Approximate values from a learned model for real and hypothetical materials (not first-principles results):

Crystal, Functional, Remark, E [GPa]
amorphous 44.9La2O3-30.4ZrO2-24.6TiO2 (mol%), ML-r2SCAN+rVV10, a learned potential made the glass, 94
amorphous Fe94Ta6, ML-DFT (r2SCAN), a learned potential made the glass; the modulus is about 15% above a fully relaxed glass's, 150
amorphous Sn10Ge45Se45, ML-r2SCAN+rVV10, a learned potential made the glass, 34.4
amorphous 51.8TiO2-46.7BaO-1.5Lu2O3 (mol%), ML-r2SCAN+rVV10, a learned potential made the glass, 61
amorphous 60SrO-40SiO2 (mol%), ML-r2SCAN+rVV10, a learned potential made the glass, 62
amorphous W75Ni14Ba11 alloy, ML-DFT (r2SCAN), a learned potential made the glass; the modulus is about 15% above a fully relaxed glass's, 104
a-Sb31Se65S4, ML-r2SCAN+rVV10, a learned potential made the glass, 19.5
a-Nb46B54, ML-DFT (r2SCAN), a learned potential made the glass; the modulus is about 15% above a fully relaxed glass's, 266
a-Si65B19C16 (density 2.176 g/cm³), ML-r2SCAN+rVV10, a learned potential made the glass, 122
a-C70Zr22Si8 (density 1.864 g/cm³), ML-r2SCAN+rVV10, a learned potential made the glass, 136
amorphous B54Al29La17 oxynitride with 34% N, ML-r2SCAN+rVV10, a learned potential made the glass, 89
amorphous Sn35In29Y22Al14 oxide, ML-r2SCAN+rVV10, a learned potential made the glass, 120
amorphous Al41Sr29Hf18Y12 oxide, ML-r2SCAN+rVV10, a learned potential made the glass, 95
a-Ga0.68Al0.32O0.863N0.425, ML-r2SCAN+rVV10, a learned potential made the glass, 142
amorphous 70.1ZnO-13Ga2O3-16.9SnO2 (mol%), ML-r2SCAN+rVV10, a learned potential made the glass, 104
amorphous Fe59W36Zr5 alloy, ML-DFT (r2SCAN), a learned potential made the glass; the modulus is about 15% above a fully relaxed glass's, 164